Predictions of a model fitted to DFT for real and hypothetical materials:

Q: What does ML-HSE06 + spin-orbit coupling give for the InAs/Ga0.0625In0.9375P interface on In0.125Ga0.875As(001) (remark: this method failed a lab check)?
A: The valence band offset Ev(InAs) − Ev(In0.9375Ga0.0625P) is 0.6 eV.

Q: What does ML-HSE06 + spin-orbit coupling give for the Al0.6875In0.3125Sb/In0.875Ga0.125As0.1875P0.8125 interface on InAs(001) (remark: this method failed a lab check)?
A: The valence band offset Ev(In0.3125Al0.6875Sb) − Ev(In0.875Ga0.125As0.1875P0.8125) is 0.6 eV.

Q: What does ML-HSE06 + spin-orbit coupling give for the GaAs/GaP0.75As0.25 interface on Zn0.4375Cd0.5625S(001) (remark: this method failed a lab check)?
A: The valence band offset Ev(GaAs) − Ev(GaAs0.25P0.75) is 0.2 eV.

Task: estimate the ML-HSE06 + spin-orbit coupling result for In0.5Al0.1875Ga0.3125As/Al0.25Ga0.75As on InAs(001) (remark: this method failed a lab check).
Answer: valence band offset Ev(In0.5Al0.1875Ga0.3125As) − Ev(Al0.25Ga0.75As) -0.2 eV

Q: What does ML-HSE06 + spin-orbit coupling give for the Ge0.5625Si0.4375/Al0.6875In0.3125P interface on GaAs(001) (remark: this method failed a lab check)?
A: The valence band offset Ev(Si0.4375Ge0.5625) − Ev(In0.3125Al0.6875P) is 1.0 eV.

Task: estimate the ML-HSE06 + spin-orbit coupling result for the Ga0.125In0.875As/In0.5Al0.5As0.5Sb0.5 interface on GaSb(001) (remark: this method failed a lab check).
Answer: valence band offset Ev(In0.875Ga0.125As) − Ev(In0.5Al0.5As0.5Sb0.5) -0.1 eV

Q: What does ML-HSE06 + spin-orbit coupling give for the Ge0.21875Si0.78125/Al0.4375In0.5625As interface on GaAs(001) (remark: this method failed a lab check)?
A: The valence band offset Ev(Si0.78125Ge0.21875) − Ev(In0.5625Al0.4375As) is 0.1 eV.

Task: estimate the ML-HSE06 + spin-orbit coupling result for Al0.375Ga0.625Sb/In0.25Al0.75As0.125Sb0.875 on GaSb(001) (remark: this method failed a lab check).
Answer: valence band offset Ev(Al0.375Ga0.625Sb) − Ev(In0.25Al0.75As0.125Sb0.875) 0.2 eV